Surrogate-model predictions for possibly hypothetical materials (not first-principles results).

Calculations on Cl on the O site (Cl(O)) in BaMo4O8(PO4)2 in No. 121 with ML-r²SCAN with HSE06 band edges (remark: further charges may be stable) yield a (+1/0) CTL above the VBM of 1.13 eV.
With ML-DFT-r2SCAN, we obtain for the TaNb/a-ZrO2 interface (remark: a learned potential made the glass) a W_sep (unrelaxed) of 3.54 J/m².
Calculations on a stack with a mixed oxide of barium (75%) and molybdenum (25%) between amorphous SiO2 and amorphous HfO2 with ML-DFT-r2SCAN (remark: a learned potential made the glass; this method failed a lab check; the HfO2 is largely crystalline) yield a V_th shift of -1.148 V.
With ML-DD-r²SCANH with spin-orbit coupling, we obtain for the barium iridium thorium oxide Ba7Ir4Th3O21 in No. 146 an estimated band gap of 1.75 eV.
Calculations on the (01-18) face of barium platinum zinc silicide Ba2Pt6ZnSi in No. 166 with ML-BEEF-vdW, on RPBE's structures yield an E_ads(O) from BEEF-vdW of -0.28 eV.
Calculations on the MgRh/O-terminated diamond(111) metal-semiconductor junction with ML-DFT-r2SCAN yield an interfacial energy of -4.08 J/m².
Calculations on C2H14F4N2O2V in No. 2 with ML-r²SCAN+U yield a hole effective mass of 27.4 m0.
Calculations on the Be3Ta/a-HfO2 interface with ML-DFT-r2SCAN (remark: a learned potential made the glass; this method failed a lab check) yield a Φ_m,eff of 3.63 eV.
Calculations on Ti3Fe on amorphous HfO2 with 4.5 O/nm² between them with ML-DFT-r2SCAN (remark: a learned potential made the glass; this method failed a lab check) yield a Φ_m,eff of 3.63 eV.
Calculations on the Sr-Rh-Sn compound SrRhSn3 in No. 107 with ML-DFT-r2SCAN yield an incompressibility of 69 GPa.
Calculations on Hf5Ir3B in P63/mcm with ML-DFT-r2SCAN yield a plasma frequency ω_p of 2.80 eV.
With ML-r²SCAN+rVV10, quasi-harmonic to first order, we obtain for AgAsO3 in R-3 a mean linear thermal expansion coefficient at 300 K from r2SCAN of 9.3 10⁻⁶/K.
Calculations on a molybdenum(110)/tantalum(V) nitride (110) (pseudobrookite structure) stack with ML-r²SCAN+rVV10 with HSE06 band edges yield a Schottky barrier height for electrons of 0.33 eV.
Calculations on the (10-1) face of aluminum scandium nitride AlSc5N6 in No. 12 (from the bulk band edges) with ML-DFT-HSE06 yield an ionization energy of 4.25 eV.
Calculations on the zinc beryllium oxide ZnBe4O5 in No. 82 with ML-DFT-r2SCAN yield a mean linear CTE at 300 K of 5.2 10⁻⁶/K.
Calculations on the (001) face of dysprosium aluminum selenide Dy6AlSe5 in No. 12 with ML-DFT-r2SCAN yield a WF of 3.07 eV.
Calculations on Be3Cd3Te2S4 in No. 9 (temperature: 300) with ML-r²SCAN+rVV10 yield a r2SCAN-BTE orientationally averaged lattice thermal conductivity at 300 K in the isotopically pure limit of 4.9 W/m-K.
Calculations on Zr2V4O11F6 in No. 12 with ML-r²SCAN+rVV10 yield an estimated band gap of 2.60 eV.
Calculations on the (111) surface of Ba2YLu4Au2BrO10 in P-1 with ML-DFT-r2SCAN yield an ionization energy of 4.68 eV.
Calculations on a lead(111)/silica(100) (rutile structure) stack with ML-r²SCAN+rVV10 with HSE06 band edges yield a Schottky barrier height for electrons of 1.69 eV.
Calculations on non-crystalline Se-Te-Sb (9 at.% Te and 7 at.% Sb, balance Se) with ML-r²SCAN+rVV10 (remark: a learned potential made the glass) yield a Young modulus of 13.6 GPa.
Calculations on ordered BiSe0.2S0.8(001) surface in No. 71 with ML-DFT-r2SCAN yield a WF of 4.10 eV.
With ML-r²SCAN+rVV10, we obtain for non-crystalline C-Si-H-O (10 at.% Si, 8 at.% H and 5 at.% O, balance C, density 2.649 g/cm³) (remark: a learned potential made the glass) a formation energy relative to the pure elements of 0.28 eV per atom.
Calculations on tantalum disulfide/zirconium disulfide monolayer with ML-r²SCAN+rVV10 yield a W_ad (unrelaxed) of 0.26 J/m².